* SnSi<sub>4</sub>S<sub>6</sub> (Pmmn, #59): ML-r²SCAN cohesive energy 4.12 eV/atom